In place of calculations or measurements, all entries below give a machine-learned model's estimate of what the named method would yield. Some random noise has been added.

The interfacial dopant segregation energy for the Zr_i defect at the plane of contact between Pb and Si(001) (remark: an idealized interface), according to ML-predicted r2SCAN, is -1.33 eV.
The neutral-pair binding energy obtained with ML-predicted HSE06 for F on the Ge sublattice next to a single Ti interstitial in Ge is 2.57 eV.
Evaluating the work of separation for the Cr(110)/Zr-ended Zr2SnC(0001) (211 MAX structure) junction incorporating 8.2e14 O atoms per square centimetre (remark: not checked against measurements) with ML-predicted r2SCAN gives 2.2 J/m².
For the 1NN complex of a single C interstitial with Co at a site normally held by Zr in ZrO2, we find the ML-predicted HSE06 binding energy (energy released when two neutral defects form a neutral pair) to be 3.24 eV.
In this work, the pair dissociation energy (energy needed to split the neutral pair into isolated neutral defects) for Mo substituting for Si and the B_i defect on neighbouring sites in silicon at the ML-predicted HSE06 level is 3.1 eV.
At the ML-predicted HSE06 level, the association energy (energy released on pairing, with all species neutral) for Sb at a site normally held by O with Zn at an interstitial site as its nearest neighbour in Al2O3 (C2/m) is 2.89 eV.
Using ML-predicted r2SCAN+rVV10, we find that the work of separation after relaxation for a layer of Y(0001) on a substrate of tetragonal zirconia-type ZrO2(001) with a sheet density of 1.4e15 F atoms per cm² sandwiched between them (remark: this method failed a lab check: a work of adhesion's change between two substrates) is about 1.6 J/m².
